## hexagonal Ba3CaTiWO9 (space group P63mc, #186)
ML-HSE06 results
estimated band gap: 4.4 eV

## hexagonal BO (boron monoxide) (space group P63mc, #186)
ML-HSE06+D3 results
estimated band gap: 5.1 eV

## monoclinic KNaNi2Si4O10F2 (space group C2/m, #12)
ML-GW (G0W0@r²SCAN) results
estimated band gap: 6.2 eV

## tetragonal KLaVO4 (space group P4/nmm, #129)
ML-HSE06 results
estimated band gap: 2.8 eV

## KSrBiCl6 (space group P-31c)
ML-HSE06 results
estimated band gap: 5.3 eV

## orthorhombic AgMgAsO4 (space group Pnma, #62)
ML-HSE06 results
estimated band gap: 3.1 eV

## monoclinic Tl3AlTe3 (space group P21/c, #14)
ML-HSE06 results
estimated band gap: 1.6 eV

## cubic BaAu6O4 (space group Fm-3m, #225)
ML-HSE06 results
estimated band gap: 2.4 eV

## Y2Sn3Se6 (space group C2/m)
ML-HSE06+D3 results
estimated band gap: 1.1 eV

## monoclinic Na2TiNbSi2O8(AsO4) (space group Cc, #9)
ML-PBE0 results
estimated band gap: 5.6 eV

## orthorhombic Bi(TeO3)F (space group Pca21, #29)
ML-HSE06 results
estimated band gap: 4.4 eV

## Tl2FPdCl6 (space group I4/m)
ML-HSE06 results
estimated band gap: 0.9 eV